Machine-learning estimates, not calculations

Compound; Symmetry; System; Functional; Remark; Result
wurtzite AlN; -; complex of an As atom occupying a N site and Ca substituting for Al; ML-HSE06; -; binding energy (attraction positive) for As_N(0) + Ca_Al(-1) → As_N–Ca_Al(-1) -0.27 eV
Hf0.5Zr0.5O2 in hafnia's polar orthorhombic form, with Hf and Zr in alternate (001) planes; -; Ca at a site normally held by Hf directly beside W on the Hf sublattice; ML-predicted HSE06; shallow levels aren't counted; -5/-6 level relative to the VBM 5.57 eV
4H-SiC; -; nearest-neighbor pair of Ge replacing a Si atom and Cr on the C site; ML-estimated HSE06; shallow levels aren't counted; location of ε(+1/0) above the valence band edge 1.58 eV
diamond cubic Si; -; 1NN complex of the Cu interstitial with the Bi_Si substitutional defect; surrogate HSE06; -; binding energy of the neutral pair 0.31 eV
ZrO2; P21/c; Lu migration by the interstitial mechanism, monoclinic, charge +3; ML-HSE06; -; migration enthalpy 2.32 eV
monoclinic HfO2; -; Ta on Hf's site next to Ti on Hf's site; ML-HSE06; -; pair binding energy at total charge -3 -0.31 eV
beta-Ga2O3; C2/m; Ga substituting for O and a single Al atom replacing Ga on neighbouring sites; surrogate HSE06; -; binding energy for Al_Ga(0) + Ga_O(0) → Al_Ga–Ga_O(0) -0.07 eV
θ-Al2O3; -; B on Al's site next to C on Al's site; surrogate HSE06; -; charge-conserving binding energy for B_Al(0) + C_Al(-2) → B_Al–C_Al(-2) 0.66 eV